{"formula": "Fm-3m Mg2Ge(111) on P63mc CdS(0001)A", "xc": "ML-r2SCAN+rVV10 with HSE06 band edges", "valence offset (film less substrate) [eV]": 1.9}
{"formula": "I41/amd ScPO4(110) on C2/m Zn2V2O7(021), fit 3", "xc": "ML-r2SCAN+rVV10 with HSE06 band edges", "valence offset (film less substrate) [eV]": -0.5}
{"formula": "gadolinium tantalate (010) [P2/c]/zinc oxide (101̄0) [P6₃mc]", "xc": "ML-r2SCAN+rVV10 with HSE06 band edges", "remark": "4f levels left out", "valence offset (film less substrate) [eV]": -1.2}
{"formula": "I4/mmm Bi2O2Se(103) on Pm-3m BaSnO3(110)", "xc": "ML-r2SCAN+rVV10 with HSE06 band edges", "valence offset (film less substrate) [eV]": 1.9}
{"formula": "magnesium sulfide (100) [Fm3̄m]/rubidium fluoride (100) [Fm3̄m], coincidence cell 2", "xc": "ML-r2SCAN+rVV10 with HSE06 band edges", "valence offset (film less substrate) [eV]": 4.1}
{"formula": "scandium niobate (010) [P2/c]/silicon(110) [Fd3̄m]", "xc": "ML-r2SCAN+rVV10 with HSE06 band edges", "valence offset (film less substrate) [eV]": -3.9}
{"formula": "GST(0001) [P3̄m1]/potassium triselenide (110) [Cmc2₁]", "xc": "ML-r2SCAN+rVV10 with HSE06 band edges", "valence offset (film less substrate) [eV]": 0.5}
{"formula": "Fm-3m MgO(100) on Ia-3 Sc2O3(110)", "xc": "ML-r2SCAN+rVV10 with HSE06 band edges", "valence offset (film less substrate) [eV]": 0.1}
{"formula": "RbTmO₂(101̄4) [R3̄m]/CaMg₂As₂(0001) [P3̄m1]", "xc": "ML-r2SCAN+rVV10 with HSE06 band edges", "remark": "4f levels left out", "valence offset (film less substrate) [eV]": -3.0}
{"formula": "molybdenum disulfide (0001) [R3m]/bismuth oxyselenide (112) [I4/mmm], coincidence cell 2", "xc": "ML-r2SCAN+rVV10 with HSE06 band edges", "valence offset (film less substrate) [eV]": -0.3}
{"formula": "indium antimonide (100) [F4̄3m]/Sb₂Te₂Se(0001) [R3̄m]", "xc": "ML-r2SCAN+rVV10 with HSE06 band edges", "valence offset (film less substrate) [eV]": 0.6}
{"formula": "strontium titanate (110) [Pm3̄m]/Bi₂Te₂S(0001) [R3̄m]", "xc": "ML-r2SCAN+rVV10 with HSE06 band edges", "valence offset (film less substrate) [eV]": -1.7}
{"formula": "cesium hexafluorogermanate (111) [Fm3̄m]/copper gallium sulfide (110) [I4̄2d]", "xc": "ML-r2SCAN+rVV10 with HSE06 band edges", "valence offset (film less substrate) [eV]": -4.4}
{"formula": "cadmium telluride (110) [F4̄3m]/CaMg₂As₂(101̄1) [P3̄m1]", "xc": "ML-r2SCAN+rVV10 with HSE06 band edges", "valence offset (film less substrate) [eV]": -0.5}
{"formula": "barium titanate (010) [Amm2]/sodium chloride (100) [Fm3̄m]", "xc": "ML-r2SCAN+rVV10 with HSE06 band edges", "valence offset (film less substrate) [eV]": 0.7}
{"formula": "KHoS₂(101̄4) [R3̄m]/boron nitride (100) [F4̄3m]", "xc": "ML-r2SCAN+rVV10 with HSE06 band edges", "remark": "4f levels left out", "valence offset (film less substrate) [eV]": -0.4}
{"formula": "selenium(101̄0) [P3₁21]/boron arsenide (110) [F4̄3m]", "xc": "ML-r2SCAN+rVV10 with HSE06 band edges", "valence offset (film less substrate) [eV]": -0.1}
{"formula": "potassium fluoride (100) [Fm3̄m]/Cs₂HgO₂(001) [I4/mmm]", "xc": "ML-r2SCAN+rVV10 with HSE06 band edges", "valence offset (film less substrate) [eV]": -3.3}
{"formula": "magnesium iodide (0001) [P3̄m1]/lead titanate (100) [P4mm]", "xc": "ML-r2SCAN+rVV10 with HSE06 band edges", "valence offset (film less substrate) [eV]": -0.7}
{"formula": "strontium indate (001) [Pnma]/potassium trisulfide (110) [Cmc2₁], coincidence cell 2", "xc": "ML-r2SCAN+rVV10 with HSE06 band edges", "valence offset (film less substrate) [eV]": -1.8}
{"formula": "I41/amd ScPO4(110) on Fd-3m Ge(100), fit 3", "xc": "ML-r2SCAN+rVV10 with HSE06 band edges", "valence offset (film less substrate) [eV]": -4.8}
{"formula": "magnesium aluminate (111) [Fd3̄m]/germanium dioxide (110) [P4₂/mnm]", "xc": "ML-r2SCAN+rVV10 with HSE06 band edges", "valence offset (film less substrate) [eV]": 1.3}
{"formula": "P4/nmm BiOI(001) on P63/mmc InGaO3(11-20)", "xc": "ML-r2SCAN+rVV10 with HSE06 band edges", "valence offset (film less substrate) [eV]": -0.3}
{"formula": "chromium disilicide (101̄0) [P6₂22]/scandium tantalate (010) [P2/c]", "xc": "ML-r2SCAN+rVV10 with HSE06 band edges", "valence offset (film less substrate) [eV]": 4.4}